# Estimates from a network trained on simulations (not simulated directly)

We ran ML-r²SCAN on Ba₃MgO₉Sb₂ (P6₃/mmc) and found that its ab-plane effective electron mass is 0.41 m0.